compound  space group  system  theory  remark  result
RbNaOsO4  Pna21  temperature: 300  ML-DFT (r2SCAN)  -  mean lattice thermal conductivity with one isotope of each element at 300 K by the Boltzmann equation in r2SCAN 0.64 W/(m K)
TmLuH2I4  P-6m2  -  ML-r2SCAN+rVV10  4f levels left out  estimated band gap 3.01 eV
Lu3Ta deposited on SiO2  -  -  ML-DFT (r2SCAN)  a learned potential made the glass  unrelaxed work of separation 3.52 J/m²
69SiO2·31ZnO glass  -  -  ML-r2SCAN+rVV10  a learned potential made the glass  Young's modulus 62 GPa
54.2Ta2O5·24.3Y2O3·8.4Nb2O5·13.1SiO2 glass  -  -  ML-r2SCAN+rVV10  a learned potential made the glass  Young's modulus 93 GPa
(110) LiSrAsTcO6 surface  F-43m  -  ML-DFT (r2SCAN)  -  ionization potential 5.11 eV
As(0001) contact to 1L-GeSe  -  -  ML-r2SCAN+rVV10 with HSE06 band edges  this method failed a lab check  electron barrier 1.16 eV
V2CuAl  P4/mmm  -  ML-DFT (r2SCAN)  -  energy of formation -0.20 eV per atom